Machine-learning estimates, not calculations

crystal; case; functional; remark; result
rhombohedral LaAlO3; complex of a F_i interstitial and a Ni atom at an interstitial site; ML-HSE06; shallow levels aren't counted; position of the +1/0 level above the VBM 2.45 eV
zinc-blende SiGe; nearest-neighbour pair of a vacant Si site and an interstitial Na atom, an ordered alloy; surrogate HSE06; shallow levels aren't counted; -1/-2 thermodynamic level (from VBM) 0.69 eV
Hf0.5Zr0.5O2 in hafnia's polar orthorhombic form, with Hf and Zr in alternate (001) planes; first-neighbour pair formed by the Ti-on-Hf substitution and Mn occupying one Zr site; ML-estimated HSE06; shallow levels aren't counted; thermodynamic charge transition level (+2/+1) from the valence band 0.63 eV
hafnon, HfSiO4; Fe_Si-Ti_Si complex; ML-HSE06; shallow levels aren't counted; location of ε(+2/+1) above the valence band edge 0.51 eV